Estimates from a network trained on simulations for materials that may not exist (not first-principles results):

P41212 SiO2(101) on P63/mmc InSe(0001)
functional: ML-r2SCAN+rVV10 with HSE06 band edges
valence band step from the substrate to the film: -3.35 eV

NaF(100) grown on CsS(010)
functional: ML-r2SCAN+rVV10 with HSE06 band edges
valence band step from the substrate to the film: -4.52 eV

Fm-3m NaI(100) on P4/nmm ThOSe(001)
functional: ML-r2SCAN+rVV10 with HSE06 band edges
valence band step from the substrate to the film: -0.36 eV

Ba2ZnSb2(010) grown on KCl(100), coincidence cell 2
functional: ML-r2SCAN+rVV10 with HSE06 band edges
valence band step from the substrate to the film: 4.75 eV

Pm-3m K3OI(100) on R-3m Ba3As2O8(01-12)
functional: ML-r2SCAN+rVV10 with HSE06 band edges
valence band step from the substrate to the film: 2.81 eV

NaCl(100) grown on KCl(100)
functional: ML-r2SCAN+rVV10 with HSE06 band edges
valence band step from the substrate to the film: -0.01 eV

BeTe(110) grown on SrCl2(110)
functional: ML-r2SCAN+rVV10 with HSE06 band edges
valence band step from the substrate to the film: 3.76 eV

BaNiO3(10-10) grown on AlGaN2(100) [wurtzite (11-20)]
functional: ML-r2SCAN+rVV10 with HSE06 band edges
valence band step from the substrate to the film: -1.45 eV

Pnma GeS(100) on R3m InGaZnO4(11-20)
functional: ML-r2SCAN+rVV10 with HSE06 band edges
valence band step from the substrate to the film: 2.27 eV

RbLaS2(10-14) grown on Bi2Se3O10(100), coincidence cell 2
functional: ML-r2SCAN+rVV10 with HSE06 band edges
valence band step from the substrate to the film: 1.88 eV

K2Se(111) grown on CaNb2O6(010)
functional: ML-r2SCAN+rVV10 with HSE06 band edges
valence band step from the substrate to the film: 3.22 eV

KAs(001) grown on Ag3PS4(010)
functional: ML-r2SCAN+rVV10 with HSE06 band edges
valence band step from the substrate to the film: 1.91 eV

P-4m2 HgCdTe2(112) [zincblende (110)] on Fd-3m Ge(110)
functional: ML-r2SCAN+rVV10 with HSE06 band edges
valence band step from the substrate to the film: -0.70 eV

Bi2In4S9(100) grown on Ca2PI(10-14)
functional: ML-r2SCAN+rVV10 with HSE06 band edges
valence band step from the substrate to the film: -1.57 eV

tetragonal GeO2(110) grown on Ca4P2O(001)
functional: ML-r2SCAN+rVV10 with HSE06 band edges
valence band step from the substrate to the film: -3.35 eV

SiC(100) [F-43m] grown on MnPS3(001)
functional: ML-r2SCAN+rVV10 with HSE06 band edges
valence band step from the substrate to the film: -0.05 eV